Surrogate-model predictions

monoclinic HfO2 (P21/c), Se on O's site next to interstitial vanadium (V, which isn't a vacancy) | estimated DFT-HSE06 (remark: shallow levels aren't counted) | acceptor ionization energy (0/-) 4.77 eV